Estimates for ideal, clean interfaces

We ran surrogate r2SCAN+rVV10 on hexagonal LiO(10-12) covered by hexagonal Zr(10-11) (remark: this method failed a lab check: work of separation) and found that its work of interfacial separation is 8.9 J m-2. We ran surrogate r2SCAN+rVV10 on cubic TiW(110) [bcc (110)] covered by hexagonal LaGa2(10-12) and found that its work of interfacial separation is 2.8 J m-2. When Fd-3m YRh2(100) on P63/mmc Zr(0001) is calculated with surrogate r2SCAN+rVV10, the work of interfacial separation is 4.1 J m-2. We ran surrogate r2SCAN+rVV10 on cubic Ni3Ge(110) covered by monoclinic MoO2(010) and found that its work of interfacial separation is 2.2 J m-2. We ran surrogate r2SCAN+rVV10 on cubic ErSb(100) covered by cubic ScAs(100) and found that its work of interfacial separation is 0.9 J m-2. When cubic ScF3(100) covered by monoclinic Al2O3(100) is calculated with surrogate r2SCAN+rVV10, the work of interfacial separation is 0.5 J m-2. We ran surrogate r2SCAN+rVV10 on tetragonal AgTcO4(112) covered by cubic TbZn(110) (remark: this method failed a lab check: work of separation) and found that its work of interfacial separation is 3.4 J m-2. When hexagonal Pm(0001) covered by rhombohedral Ti5Al2C3(0001) is calculated with surrogate r2SCAN+rVV10, the work of interfacial separation is 2.9 J m-2. When Fm-3m YN(100) on Fd-3m C(100) is calculated with surrogate r2SCAN+rVV10, the work of interfacial separation is 1.8 J m-2. We ran surrogate r2SCAN+rVV10 on Fm-3m TiC(100) on C2/m Ni3Sn4(001) and found that its work of interfacial separation is 1.7 J m-2. We ran surrogate r2SCAN+rVV10 on cubic SrTiO3(100) covered by cubic MgAg(111) (remark: this method failed a lab check: work of separation) and found that its work of interfacial separation is 1.7 J m-2. We ran surrogate r2SCAN+rVV10 on cubic Pd(111) covered by orthorhombic CrB4(001) and found that its work of interfacial separation is 4.5 J m-2. We ran surrogate r2SCAN+rVV10 on orthorhombic YCrO3(110) covered by hexagonal FeSn(0001) (remark: this method failed a lab check: work of separation) and found that its work of interfacial separation is 1.8 J m-2. We ran surrogate r2SCAN+rVV10 on cubic Li2O(111) covered by tetragonal AgLaOS(001) and found that its work of interfacial separation is 0.8 J m-2. When cubic Ni(100) covered by hexagonal Sr(0001) is calculated with surrogate r2SCAN+rVV10, the work of interfacial separation is 2.5 J m-2. We ran surrogate r2SCAN+rVV10 on Fddd Sc2Se3(001) on Pnma Sb2S3(100) and found that its work of interfacial separation is 0.4 J m-2. We ran surrogate r2SCAN+rVV10 on hexagonal Hf(0001) covered by tetragonal MnIr(110) and found that its work of interfacial separation is 4.9 J m-2. We ran surrogate r2SCAN+rVV10 on hexagonal MgMoN2(0001) covered by hexagonal WSe2(0001) and found that its work of interfacial separation is 1 J m-2. We ran surrogate r2SCAN+rVV10 on orthorhombic NdBO3(101) covered by cubic LiCl(100) and found that its work of interfacial separation is 0.6 J m-2. We ran surrogate r2SCAN+rVV10 on hexagonal Ru7B3(10-10) covered by tetragonal MoSi2(110) and found that its work of interfacial separation is 4.9 J m-2. When rhombohedral Ba3P2O8(0001) covered by TiSi2(001) (Fddd) is calculated with surrogate r2SCAN+rVV10 (remark: this method failed a lab check: work of separation), the work of interfacial separation is 0.5 J m-2. When tetragonal AgAlTe2(110) covered by tetragonal Mo2B(101) is calculated with surrogate r2SCAN+rVV10 (remark: this method failed a lab check: work of separation), the work of interfacial separation is 2.2 J m-2. When cubic GaAs(110) covered by tetragonal LaCuOS(102) is calculated with surrogate r2SCAN+rVV10, the work of interfacial separation is 0.9 J m-2. When Im-3m Mo(110) on Pnma CaSnO3(010) is calculated with surrogate r2SCAN+rVV10 (remark: this method failed a lab check: work of separation), the work of interfacial separation is 3.2 J m-2.